Estimated by a model fitted to DFT

Formula  Method  Remark  Ideal work of separation (W_sep) [J m⁻²]
cubic ZrN(100)/half-Heusler NdPdBi(100)  surrogate r2SCAN+rVV10  this method failed a lab check: work of separation  1.37